Surrogate-model predictions

[ML-HSE06] C-type Sc2O3, Li_i interstitial beside Ge replacing a Sc atom: binding energy evaluated at the conduction band's bottom = 1.19 eV
[estimated HSE06] monoclinic Ga2O3, Mg on the Ga site beside Ca at a Ga site: equilibrium binding energy at the conduction band's bottom = -0.47 eV
[estimated HSE06] wurtzite GaN, C substituting for N paired with substitutional Se on the N sublattice: neutral binding energy = 2.91 eV
[ML-predicted HSE06] diamond cubic Si, extra, interstitial Cu atom beside a Cr interstitial: binding energy (positive if they attract) (between neutral defects) = 0.66 eV
[ML-predicted HSE06] wurtzite ZnO [P63mc], interstitial Be next to interstitial C: binding energy (positive if they attract) (between neutral defects) = 0.8 eV
[ML-estimated r2SCAN] SiC [F-43m], vacancy-mediated N_C (V_C partner) [+3], 3C: energy barrier for diffusion (excluding formation) = 4.71 eV
[surrogate HSE06] bixbyite In2O3, Cu_In-Ni_In pair (remark: shallow levels aren't counted): -1/-2 thermodynamic level (from VBM) = 1.87 eV
[ML-estimated HSE06] monoclinic HfO2, F on O's site next to interstitial Cu: binding energy (positive if they attract) (Fermi level at mid-gap) = -0.09 eV
[ML-predicted HSE06] rock-salt MgO, nearest-neighbor pair of a Na_i interstitial and interstitial F: neutral complex dissociation energy = 6.08 eV
[ML-predicted HSE06] litharge-type SnO, Cr interstitial directly beside a single Cr interstitial (remark: shallow levels aren't counted): transition level above valence band (+2/+1) = 0.55 eV
[ML-predicted HSE06] wurtzite AlN, complex of S in place of one N atom and interstitial K (remark: shallow levels aren't counted): thermodynamic +2/+1 level above the valence band = 4.6 eV
[estimated HSE06] tetragonal GeO2, La_Ge-V_Ge complex: complex binding energy, La_Ge(+1) + v_Ge(0) → La_Ge–v_Ge(+1) = 3.06 eV
[estimated HSE06] bulk hexagonal BN, nearest-neighbor pair of a titanium atom occupying a boron site and magnesium in place of one boron atom: binding energy for all-neutral constituents = 2.75 eV
[ML-HSE06] zinc-blende SiGe, P on the Ge sublattice in the first coordination shell of a single Hf atom replacing Ge, an ordered alloy: binding energy at E_F = the conduction band's bottom = 0.13 eV
[estimated HSE06] In0.5Ga0.5As, with In and Ga in alternate (001) planes (the real alloy is mostly random), Ga on As's site next to Zr on In's site (remark: shallow levels aren't counted): transition level for 0/-1 relative to the VBM = 0.25 eV
[ML-r2SCAN] α-Al2O3, diffusing Br interstitials [+3]: diffusion barrier = 2.81 eV